Sc5Si3/CdS(0001) interface by ML-r²SCAN => specific interface energy γi -1.67 J/m^2
Ti5Ge3/GaSb(100) interface by ML-r²SCAN => specific interface energy γi 0.82 J/m^2
ZrRuSi/InGaAs2(001) interface by ML-r²SCAN => specific interface energy γi 0.58 J/m^2
LaSi on Ge(111) by ML-r²SCAN => specific interface energy γi -0.30 J/m^2
Pd5B2/AlN(0001) interface by ML-r²SCAN => specific interface energy γi 1.87 J/m^2
FeB4 on GaN(10-10) by ML-r²SCAN => specific interface energy γi 2.12 J/m^2
TiNi3 on CdTe(001) by ML-r²SCAN => specific interface energy γi 1.23 J/m^2
La3In/GaN(000-1) interface by ML-r²SCAN => specific interface energy γi -0.54 J/m^2
NiSc3/ZnO(0001) interface by ML-r²SCAN => specific interface energy γi -6.66 J/m^2
Ho on ZnS(110) by ML-r²SCAN => specific interface energy γi -4.30 J/m^2
Ca5Ag3/AlGaN2(0001) interface by ML-r²SCAN => specific interface energy γi 0.72 J/m^2
LaRu2/InP(100) interface by ML-r²SCAN => specific interface energy γi -1.76 J/m^2